Calculated results with some random noise added

| crystal | symmetry | case | theory | remark | result |
|---|---|---|---|---|---|
| HfSiO4 | I41/amd | La substituting for Hf beside an Al atom occupying a Si site | approximate HSE06 | Al_Si–La_Hf can rearrange into a lower defect | binding energy (positive if they attract) (Fermi level at the valence band's top) -0.76 eV |
| MgO | Fm-3m | +4 state of the Sn interstitial, rock-salt | approximate HSE06 | - | diffusion barrier (in all three dimensions) 3.43 eV |
| monoclinic HfO2 | - | one F atom in place of a host O atom with the V_Hf defect as its nearest neighbour | approximate HSE06 | the host may rearrange around F_O–v_Hf(-1); the host may rearrange around v_Hf(-2) | complex binding energy for total charge -1 1.36 eV |
| HfZrO4 | Pc | O atom at an interstitial site beside Si substituting for Hf, an ordered alloy | approximate HSE06 | some electrons of Si_Hf–O_i(-4) may be the host's own; Si_Hf–O_i(-4) may not be converged | transition level above valence band (-2/-4) 5.48 eV |
| silicon | - | Ni interstitial as a nearest neighbour of Ge at a site normally held by Si | approximate HSE06 | Ge_Si–Ni_i(0) is lower with its parts further apart | binding energy for all-neutral constituents 0.09 eV |
| low quartz (SiO2) | - | C_O-Ge_Si complex | approximate HSE06 | C_O–Ge_Si(+3) can rearrange into a lower defect; C_O–Ge_Si(+3) has rearranged away from the named sites; C_O–Ge_Si(+3) may not be converged; C_O–Ge_Si can rearrange into a lower defect; the host may rearrange around C_O–Ge_Si(+3) | defect-pair binding energy for C_O(+2) + Ge_Si(0) + h⁺ → C_O–Ge_Si(+3) 2.22 eV |
| wurtzite GaN | - | Mn at a site normally held by Ga directly beside the N_i defect | approximate HSE06 | - | complex binding energy, Mn_Ga(-1) + N_i(0) → Mn_Ga–N_i(-1) 1.09 eV |
| Al | - | Si_Al with a neighbouring V_Al, fcc | approximate r2SCAN | - | migration barrier (in all three dimensions) 0.22 eV |